| formula | space group | case | theory | migration barrier Em [eV] |
|---|---|---|---|---|
| cubic Sc6Sr7Al16 | Fm-3m, cubic | diffusion of interstitial Al, path: the easiest | ML-r2SCAN on a learned potential's paths | 1.2 |
| cubic CuAl2O4 | Fd-3m, cubic | Cu vacancy hopping, ion charge: 2, path: the easiest | ML-HSE06 on a learned potential's paths | 0.6 |
| orthorhombic TaNbMo | Fmm2, orthorhombic | Ta vacancy hopping, path: the easiest | ML-r2SCAN on a learned potential's paths | 1.2 |
| tetragonal Y8Ge5Sb | I-4, tetragonal | Y vacancy hopping, path: the easiest | ML-r2SCAN on a learned potential's paths | 1.0 |
| rhombohedral Sm2MgGeO6 | R-3, rhombohedral | diffusion of interstitial Mg, ion charge: 2, path: the easiest | ML-r2SCAN on a learned potential's paths | 0.4 |
| orthorhombic MgSc6Sb2O15 | P2_12_12_1, orthorhombic | O vacancy hopping, ion charge: -2, path: the easiest | ML-r2SCAN+U on a learned potential's paths | 0.9 |
| tetragonal Mo2FeB2 | P4/mbm, tetragonal | Mo vacancy hopping, path: the easiest | ML-r2SCAN on a learned potential's paths | 3.3 |
| Hf8ON2 | C2/m | O migration by the interstitial mechanism, path: the easiest | ML-r2SCAN+rVV10 on a learned potential's paths | 1.9 |
| cubic In3GaN4 | P-43m, cubic | In vacancy hopping, ion charge: 3, path: the easiest | ML-HSE06 on a learned potential's paths | 1.8 |
| rhombohedral AgCoSe2 | R-3m, rhombohedral | Se vacancy hopping, ion charge: -2, path: the easiest | ML-r2SCAN+rVV10 on a learned potential's paths | 1.4 |
| rhombohedral CaY2S(AcS3)2 | R-3c, rhombohedral | Ca vacancy hopping, ion charge: 2, path: the easiest | ML-HSE06 on a learned potential's paths | 1.7 |
| hexagonal ZrPtGa | P-62c, hexagonal | Ga vacancy hopping, path: the easiest | ML-r2SCAN on a learned potential's paths | 1.4 |
| rhombohedral Ag3TaTeSe3 | R3m, rhombohedral | diffusion of interstitial Ag, ion charge: 1, path: the easiest | ML-HSE06 on a learned potential's paths | 0.2 |
| orthorhombic La3TaO7 | Cmcm, orthorhombic | La vacancy hopping, ion charge: 2, path: the easiest | ML-HSE06 on a learned potential's paths | 1.7 |
| orthorhombic CsLa3InCo3O8 | C222, orthorhombic | diffusion of interstitial Co, ion charge: 1, path: the easiest | ML-r2SCAN on a learned potential's paths | 1.0 |
| HgZn3O4 | P-43m | Zn migration by the vacancy mechanism, charge: 2, path: the easiest | ML-r2SCAN+rVV10 on a learned potential's paths | 1.0 |
| tetragonal AgMg2GaSe4 | I-42m, tetragonal | diffusion of interstitial Ag, ion charge: 1, path: the easiest | ML-r2SCAN+rVV10 on a learned potential's paths | 0.2 |
| monoclinic Ti8Pd2Bi | C2/m, monoclinic | Ti vacancy hopping, path: the easiest | ML-r2SCAN on a learned potential's paths | 0.6 |
| Bi2O3 | R-3m | O migration by the vacancy mechanism, charge: -2, path: the easiest | ML-HSE06 on a learned potential's paths | 0.6 |
| beta1-Ni3Si | - | Ni vacancy hopping, path: the easiest | ML-r2SCAN on a learned potential's paths | 1.1 |
| tetragonal Sr3GeO5 | I4/mcm, tetragonal | Sr vacancy hopping, ion charge: 2, path: the easiest | ML-HSE06 on a learned potential's paths | 1.2 |
| tetragonal KFeCr2O8 | I-4m2, tetragonal | K vacancy hopping, ion charge: 1, path: the easiest | ML-HSE06 on a learned potential's paths | 1.4 |
| cubic Tl3NbS4 | I-43m, cubic | diffusion of interstitial S, path: the easiest | ML-r2SCAN+rVV10 on a learned potential's paths | 0.5 |
| hexagonal MgO | P6_3mc, hexagonal | O vacancy hopping, ion charge: -2, path: the easiest | ML-r2SCAN on a learned potential's paths | 1.7 |
| orthorhombic CaY2O4 | Cmcm, orthorhombic | diffusion of interstitial O, ion charge: -2, path: the easiest | ML-HSE06 on a learned potential's paths | 0.5 |
| orthorhombic La(N3)2 | Fddd, orthorhombic | La vacancy hopping, ion charge: 2, path: the easiest | ML-r2SCAN on a learned potential's paths | 2.4 |
| trigonal In4AsP3 | P3m1, trigonal | diffusion of interstitial In, ion charge: 3, path: the easiest | ML-r2SCAN on a learned potential's paths | 0.8 |
| monoclinic ScTaO4 | C2/m, monoclinic | Sc vacancy hopping, ion charge: 3, path: the easiest | ML-r2SCAN on a learned potential's paths | 1.9 |
| monoclinic Be2Ge2AsP3 | C2, monoclinic | Be vacancy hopping, ion charge: 2, path: the easiest | ML-r2SCAN on a learned potential's paths | 2.1 |
| monoclinic LiAcNpCu2Se5 | P2_1/c, monoclinic | Se vacancy hopping, ion charge: -2, path: the easiest | ML-r2SCAN+rVV10 on a learned potential's paths | 1.1 |
| orthorhombic Ba6MgTa2SiO14 | Pna2_1, orthorhombic | Mg vacancy hopping, ion charge: 2, path: the easiest | ML-r2SCAN on a learned potential's paths | 2.5 |
| Mg2Ni3O6 | C2 | O migration by the interstitial mechanism, charge: -2, path: the easiest | ML-r2SCAN+U on a learned potential's paths | 0.8 |